Approximate values from a learned model for known or invented materials (not calculations).

A substitutional lanthanum impurity at the barium site in BaGe2O4 [Imm2] was studied in ML-r²SCAN+rVV10 with HSE06 band edges (remark: further charges may be stable), where its (+1/0) CTL above the VBM equals 3.57 eV.
Within ML-hybrid DFT (HSE06), O on P's site in GaAlP2 [R3m] (remark: further charges may be stable) is found to have a (+1/0) CTL above the VBM of 1.53 eV.
Within ML-r²SCAN with HSE06 band edges, a substitutional thulium impurity at the calcium site in PbCl2-type CaF2 (remark: further charges may be stable; 4f levels left out) is found to have a (+1/0) CTL above the VBM of 8.57 eV.
Within ML-hybrid DFT (HSE06), a selenium-on-bismuth antisite defect in Bi2Te2Se [R-3m] (remark: further charges may be stable) is found to have a (+1/0) CTL above the VBM of 0.33 eV.
Within ML-hybrid DFT (HSE06), interstitial Rb in RbTbS2 [R-3m] (remark: further charges may be stable; 4f levels left out) is found to have a (+1/0) CTL above the VBM of 3.16 eV.
A substitutional lanthanum impurity at the mercury site in ordered Mg0.25Hg0.75Se [P-43m] was studied in ML-hybrid DFT (HSE06) (remark: further charges may be stable), where its (+1/0) CTL above the VBM equals 0.76 eV.
Within ML-DD-RSH-CAM, N vacancy in Zn2PN3 [Cmc21] (remark: further charges may be stable) is found to have a (+1/0) CTL above the VBM of 3.42 eV.
A substitutional silicon impurity at the nitrogen site in AlBe2O2N [P63mc] was studied in ML-r²SCAN with HSE06 band edges (remark: further charges may be stable), where its (+1/0) CTL above the VBM equals 3.07 eV.
Within ML-DD-RSH-CAM, a substitutional lanthanum impurity at the barium site in Nb2ZnBa3O9 [P-3m1] (remark: further charges may be stable) is found to have a (+1/0) CTL above the VBM of 4.87 eV.
A substitutional silicon impurity at the aluminum site in ordered Ga0.5Al0.5N [P3m1] was studied in ML-hybrid DFT (HSE06) (remark: further charges may be stable), where its (+1/0) CTL above the VBM equals 4.21 eV.
Within ML-r²SCAN with HSE06 band edges, an oxygen self-interstitial in ZnMg2O3 [I4/mmm] (remark: further charges may be stable) is found to have a (+1/0) CTL above the VBM of 0.41 eV.
A sulfur vacancy defect in Mg3B2S6 [C2/c] was studied in ML-r²SCAN with HSE06 band edges (remark: further charges may be stable), where its (+1/0) CTL above the VBM equals 1.87 eV.
Within ML-r²SCAN with HSE06 band edges, a substitutional terbium impurity at the cadmium site in CdGeN2 [I-42d] (remark: further charges may be stable; 4f levels left out) is found to have a (+1/0) CTL above the VBM of 1.98 eV.
Within ML-r²SCAN with HSE06 band edges, a substitutional dysprosium impurity at the cobalt site in RhCoYRbS5 [P21/m] (remark: further charges may be stable; 4f levels left out) is found to have a (+1/0) CTL above the VBM of 0.65 eV.
Within ML-r²SCAN with HSE06 band edges, a thorium vacancy defect in ThO2 [P21/c] (remark: further charges may be stable) is found to have a (+1/0) CTL above the VBM of 0.98 eV.
Within ML-r²SCAN with HSE06 band edges, an oxygen self-interstitial in TiSiO4 [I41/amd] (remark: further charges may be stable) is found to have a (+1/0) CTL above the VBM of 1.31 eV.
Within ML-DD-RSH-CAM, a substitutional terbium impurity at the silver site in Ag2O3 [Fdd2] (remark: further charges may be stable; 4f levels left out) is found to have a (+1/0) CTL above the VBM of 1.09 eV.
Within ML-hybrid DFT (HSE06), a hydrogen interstitial defect in SnCdAg2SeS3 [Cm] (remark: further charges may be stable) is found to have a (+1/0) CTL above the VBM of 1.11 eV.
Within ML-hybrid DFT (HSE06), a substitutional praseodymium impurity at the barium site in CdBa5O6 [C2/m] (remark: further charges may be stable; 4f levels left out) is found to have a (+1/0) CTL above the VBM of 3.31 eV.
Br on S's site in InS [P63/mmc] was studied in ML-r²SCAN+rVV10 with HSE06 band edges (remark: further charges may be stable), where its (+1/0) CTL above the VBM equals 1.62 eV.
A substitutional aluminum impurity at the antimony site in BaSbO2Cl [Cmcm] was studied in ML-r²SCAN with HSE06 band edges (remark: further charges may be stable), where its (+1/0) CTL above the VBM equals 0.75 eV.
A substitutional niobium impurity at the titanium site in Ti4GaSbO12 [P21212] was studied in ML-r²SCAN with HSE06 band edges (remark: further charges may be stable), where its (+1/0) CTL above the VBM equals 3.62 eV.
Within ML-hybrid DFT (HSE06), Br vacancy in ThNBr [R-3m] (remark: further charges may be stable) is found to have a (+1/0) CTL above the VBM of 2.75 eV.
A substitutional molybdenum impurity at the vanadium site in VLaO4 [I41/amd] was studied in ML-r²SCAN with HSE06 band edges (remark: further charges may be stable), where its (+1/0) CTL above the VBM equals 3.74 eV.